Surrogate-model predictions

alpha-quartz SiO2, substitutional Se on the O site as a nearest neighbour of Sr occupying one Si site
functional: surrogate HSE06
remark: shallow levels aren't counted
E(-1/-2) − E_VBM: 4.81 eV

corundum (Al2O3), W_Al-H_i complex
functional: estimated HSE06
remark: shallow levels aren't counted
+4/+3 thermodynamic level (from VBM): 2.02 eV

GaSb-I, Mo_Ga substitution paired with an extra, interstitial Mn atom
functional: ML-estimated HSE06
E_B (neutral): 0.68 eV

silicon, extra Cu atom between lattice sites adjacent to the Au-on-Si substitution
functional: ML-estimated HSE06
remark: shallow levels aren't counted
ε(+1/0) referenced to the valence band edge: 0.31 eV

diamond (C), H_i-Li_i complex
functional: ML-estimated HSE06
binding energy for all-neutral constituents: 3.76 eV

monoclinic HfO2, nearest-neighbor pair of titanium substituting for hafnium and sodium replacing a hafnium atom
functional: ML-predicted HSE06
remark: shallow levels aren't counted
energy of the -3/-4 transition below the conduction band bottom: 1.01 eV

AlN (P63mc), Si interstitial with charge +2, wurtzite
functional: surrogate HSE06
long-range migration barrier: 1.3 eV

tetragonal SrTiO3, single C atom replacing Sr in the first coordination shell of one Mg atom in place of a host Ti atom
functional: ML-HSE06
pair binding energy at total charge -4: 0.15 eV

MoS2 (P63/mmc), Pt_int with charge +1, bulk 2H
functional: ML-predicted r2SCAN
migration barrier: 0.77 eV

CdTe, W interstitial carrying total charge +4, zinc-blende
functional: ML-predicted r2SCAN
migration energy: 1.34 eV

LaAlO3 (R-3c), interstitial Mo with charge +2, rhombohedral
functional: ML-estimated r2SCAN
long-range migration barrier: 1.7 eV

SiGe, ordered as zinc blende (the real alloy is random), N_Ge-O_Ge complex
functional: surrogate HSE06
remark: shallow levels aren't counted
E(0/-1) − E_VBM: 0.91 eV